Cl4 K2 Sr1 [Pbam] | ML-r2SCAN+rVV10 shifted to the HSE06 gap | static index of refraction (electronic only): 1.588